Surrogate-model predictions

Hf(0001)/α-silicon nitride-type Si$_3$N$_4$(0001) stack | surrogate r2SCAN+rVV10 (remark: this method failed its lab check) | work of interfacial separation per unit area: 3.4 J m⁻²
SrZrO$_3$(001) [Pnma] covered by Mg$_2$GeO$_4$(110) [Fd$\bar{3}$m] | surrogate r2SCAN+rVV10 | interface separation energy: 3.1 J m⁻²